These calculated values have been blurred a little, so none is exact

At the approximate HSE06 level, the 1NN complex of the C-on-O substitution with Li at an interstitial site in monoclinic HfO2 (remark: C_O–Li_i(+5) may not be converged) shows a binding energy associated with C_O(+4) + Li_i(+1) → C_O–Li_i(+5) of -0.75 eV.